ML estimates for materials that may not exist (not simulated directly):

SnSc2O5 [P6_3/mmc, no. 194] was studied in an ML model of a calculation of effective masses (r²SCAN on HSE06's structure, without spin-orbit coupling), where its ⟨mh*⟩ equals 2.14 mₑ.

Within ML-r2SCAN, Li7P3S11 [P-1, no. 2] is found to have an effective mass of a hole (m*h) of 2.45 mₑ.

PrNa2TeH5 [C2/c, no. 15] was studied in ML-r2SCAN, where its effective mass of a hole (m*h) equals 0.94 mₑ.

Within ML-r²SCAN+rVV10, Si13H14O2Se2 [F-43c, no. 219] is found to have an effective mass of a hole (m*h) of 3.5 mₑ.